formula  space group  functional  daylight through a 10 nm film [%]
Ni$_{2}$Co$_{3}$Zr$_{10}$Y$_{5}$Ge$_{10}$  P3m1, No. 156  ML-r2SCAN  25.0
Ga$_{3}$Pt$_{12}$Ti  P4/mmm, No. 123  ML-r2SCAN  9.8
LaCoGaAl2  I4mm  ML-r2SCAN  23.4
Ba3Pt4B2  C2/m  ML-r2SCAN  37.5
InPdBa  P2$_{1}$/c, No. 14  ML-r2SCAN  39.6
Ru2TiIn  P4/mmm  ML-r2SCAN  14.9
AlReFe$_{2}$  P4/mmm, No. 123  ML-r2SCAN  17.9
AuGa$_{8}$Pd$_{2}$  C2/m, No. 12  ML-r2SCAN  13.5
Pd$_{16}$Ni$_{8}$LaSr$_{3}$  P6$_{3}$mc, No. 186  ML-r2SCAN  24.3
CuAgSi  P$\bar{6}$2m, No. 189  ML-r2SCAN  20.5
Hg$_{9}$Al$_{2}$  Pc, No. 7  ML-r2SCAN  15.5
PuNi5  P6/mmm  ML-r2SCAN  18.2
Pd$_{2}$CoSiB  P4/mmm, No. 123  ML-r2SCAN  25.6
Au$_{8}$Cu$_{10}$LaAc  P4/mmm, No. 123  ML-r2SCAN  33.6
Y3Pt2Sn4  C2/m  ML-r2SCAN  26.4
PdNi4As  F-43m  ML-r2SCAN  23.7
ZnIr$_{3}$Ca$_{4}$  P4/mmm, No. 123  ML-r2SCAN  37.8
Rh4ZnGe2  P4/mmm  ML-r2SCAN  26.9
CaZr3Al  P4/mmm  ML-r2SCAN  23.6
Al$_{11}$RuLa  C2/m, No. 12  ML-r2SCAN  14.0
Ga$_{8}$Sc$_{3}$La$_{3}$  Immm, No. 71  ML-r2SCAN  21.0
NaGa  R3m  ML-r2SCAN  17.9
Ca2Zn3Al5  P-4m2  ML-r2SCAN  14.6
YScPdCu  Amm2  ML-r2SCAN  37.4
PbAgRh$_{3}$Sr  R32, No. 155  ML-r2SCAN  28.4
Pt$_{3}$Mo$_{2}$Zn$_{4}$  P$\bar{3}$m1, No. 164  ML-r2SCAN  17.5
Mn$_{3}$WZr$_{2}$  R$\bar{3}$m, No. 166  ML-r2SCAN  15.3
Pt$_{3}$La$_{2}$As  Fmmm, No. 69  ML-r2SCAN  27.7
Pt2IrPdCu2Ga2  P-4m2  ML-r2SCAN  25.4
Hf$_{4}$InSe$_{8}$  R$\bar{3}$m, No. 166  ML-r2SCAN+rVV10  44.7
La6Nb12SnGe11Pd8Au3  P-4m2  ML-r2SCAN  21.4
MnNi4Au  Cmmm  ML-r2SCAN  19.7